Estimates, from a fitted model

Table. ML-estimated Hill shear modulus [GPa].
Bi2Zn3 | 15.1
PdNa2Cl4O8 | 10.8
Ti9N4O12 | 111
Fe3Tl6P4O22 | 34.9
Sm2Pd3Sn5 | 34.6
Zn0.01Mg0.99SiN2 | 112
SrC0.9N0.1O3 (Pnma, No. 62) | 29.3
Mg2NaI4Cl | 8.4
Ca2V2CuO8 | 36.4
Co3Se | 45.1
CoAu | 53
Er2RbPS7 | 19.1
Co2TmO4 | 72
CeRu2Si0.2Fe1.8 | 46.7
Mg2Li2SrSi2 | 33.8
Fe2NdLaGe4 | 49.6
Al5F24Li9 | 37.1
CrNaHO3 | 31.5
BeSb | 53
CaMgGe2O6 | 62
Sm2BaAl2O7 | 99
VZr | 24.9
Pb2Tl6Sm3Br19 | 8.8
PrOs2.69Ge0.31Se (Cmcm) | 59